Task: estimate the ML model of a dielectric-dependent hybrid with spin–orbit coupling result for Ba0.5Ca0.5HfO3/Sr0.5Pb0.5SnO3 on BaSnO3(001) (remark: this method failed a lab check).
Answer: band offset VBM(Ba0.5Ca0.5HfO3) − VBM(Sr0.5Pb0.5SnO3) -0.77 eV

Q: What does an ML model of a dielectric-dependent hybrid with spin–orbit coupling give for SrHf0.75Sn0.25O3/PbHfO3 on Sr0.5Pb0.5Zr0.5Ti0.5O3(001) (remark: this method failed a lab check)?
A: The band offset VBM(SrHf0.75Sn0.25O3) − VBM(PbHfO3) is -1.34 eV.